{"formula": "SrCrSi2", "sg": "No. 11", "xc": "ML-r2SCAN", "shear modulus [GPa]": 50}
{"formula": "Ca2TiS3", "sg": "No. 164", "xc": "ML-r2SCAN", "shear modulus [GPa]": 50}
{"formula": "Mg2Ag5Zn5", "sg": "No. 12", "xc": "ML-r2SCAN+rVV10", "shear modulus [GPa]": 29.8}
{"formula": "Tl2CaO4", "sg": "No. 62", "xc": "ML-r2SCAN", "shear modulus [GPa]": 42.3}